* Au2SrS2 (space group Pnma): ML-r²SCAN energy separation between the two highest valence bands 0.013 eV
* ZrBa6S8 (space group Fm-3m): ML-r²SCAN energy separation between the two highest valence bands 0.000 eV
* NbAlO4 (space group P3_121): ML-r²SCAN energy separation between the two highest valence bands 0.002 eV
* Ga2NaAgSe4 (space group I-4): ML-r2SCAN+rVV10 energy separation between the two highest valence bands 0.357 eV